Estimates, from a fitted model

Columns: ML-estimated formation enthalpy [eV/atom]; ML-estimated incompressibility [GPa]; ML-estimated Debye temperature [K]; ML-estimated volume per atom [Å³]
PdCuO3 -0.55, 137, 370, 10.63
Co4B3 -0.29, 260, 620, 8.44
Co2TaGe -0.39, 217, 330, 12.95
BNbSi -0.70, 220, 680, 12.00
Al2N3 (Pnnm) -1.08, 195, 940, 9.74
As0.1Sb0.9 -0.04, 41.2, 200, 29.3
SrCl2O6 -0.87, 28.5, 270, 15.37
Zr12H2O25 -3.62, 189, 570, 11.41
La0.99Y0.01CoO2.992 -2.58, 147, 420, 11.14
Ce5Sb3 -1.06, 56, 200, 31.0
LuO3Ir -2.31, 219, 340, 11.26
CuO3 (P6_3/mmc) -0.16, 32.0, 320, 11.70
TiLu3Na3Cs8Br24 -2.00, 14.9, 140, 35.4
OF4H8Br4 (P-42_1c) -0.99, 10.3, 170, 15.14
Sr3Sn11 -0.42, 42.5, 170, 28.3
AsF3 -2.19, 9.1, 190, 16.48